Crystal; Space group; System; Functional; Ionisation energy [eV]
chalcopyrite zinc silicon nitride (110) surface; -; from the bulk band edges; ML-r²SCAN; 6.55
AlS3O9Cl3; P-3; (10-12) surface, from the bulk band edges; ML-HSE; 9.18
BaBeO2; Cmcm; (112) surface, from the bulk band edges; ML-HSE; 5.06
tetragonal Mg2SSe (101) surface; I-42d, No. 122; from the bulk band edges; ML-r²SCAN; 6.58
orthorhombic Sc3Rb3PoSe5 (061) surface; C222, No. 21; from the bulk band edges; ML-r2SCAN+rVV10; 4.01
cubic PdScSb (110) surface; F-43m, No. 216; from the bulk band edges; ML-HSE; 3.97
monoclinic Cs3HS2O8 (001) surface; P2_1/m, No. 11; from the bulk band edges; ML-HSE; 6.67
SrSb2Te4; R-3m; (10-17) surface, from the bulk band edges; ML-r2SCAN+rVV10; 4.57